Al15.3P15.3Ge2.7O66.7 glass
functional: ML-r2SCAN with HSE06's shift
remark: a learned potential made the glass; this method failed a lab check
refractive index (633 nm): 1.538

CaSe2 (space group P-1), (120) surface
functional: ML-r²SCAN
average surface stress (f_xx + f_yy)/2 (positive in tension): 0.65 N/m

La2NiAg3Sb4 (space group P-4m2)
functional: ML-r²SCAN
interband contribution to ε_2 at 0.75 eV: 24.8

Pb2Bi2S5 (space group P-3m1)
functional: ML-HSE06
predicted band gap in the presence of spin-orbit coupling: 0.55 eV

KY3F10 (space group Fm-3m), at 300 kelvin
functional: ML-r²SCAN
volumetric heat capacity at constant volume: 2.58 MJ/(m³ K)

CsCaTh2N3F2 (space group P63/mmc)
functional: ML-r2SCAN+rVV10 shifted to the HSE06 gap
optical birefringence (λ → ∞): 0.181

La6TiGaAu (space group P21212)
functional: ML-r²SCAN
cohesive energy with SOC: 4.09 eV per atom

RaSbO2Br (space group Cmcm)
functional: ML-HSE06
predicted smallest direct gap: 4.00 eV

BeTiN2 (space group Pna21)
functional: ML-r²SCAN
hole polaron coupling constant (Froehlich alpha): 1.08

SrCa2Pd2Ni7 (space group R-3m)
functional: ML-r²SCAN
remark: probably metallic, and in good metals electrons carry most of the heat
minimum lattice thermal conductivity: 0.92 W m⁻¹ K⁻¹

NiCu2Zn6 (space group P-3m1)
functional: ML-r²SCAN
reflectance at 450 nm: 63.4 %

amorphous Y51Fe27Si9B13
functional: ML-r²SCAN
remark: a learned potential made the glass
average distance between bonded atoms: 3.071 Å